Rough figures, taken from calculations and perturbed at random

| Compound | Space group | System | Method | Transition level above valence band (+2/+1) [eV] |
|---|---|---|---|---|
| monoclinic HfO2 | P21/c | single N atom replacing O next to the Sc_Hf substitutional defect | approximate HSE06 | 1.35 |